formula, symmetry, theory, gap slope with pressure [meV/GPa]
monoclinic GeSr₄Te₂, Cc, ML-r²SCAN+rVV10, -49
cubic Lu₂MgO₄, Fd3̄m, ML-r2SCAN, 26
triclinic BiIn₂SbTe₆, P1̄, ML-r²SCAN+rVV10, -115
monoclinic NbO₆PaV, C2/c, ML-r²SCAN+U, -9